Estimated by a model fitted to DFT

One Al atom in place of a host Si atom adjacent to substitutional Sr on the Si site in alpha-quartz SiO2 was studied in ML-predicted HSE06, where its binding energy (positive if they attract) (Fermi level at mid-gap) equals -0.9 eV.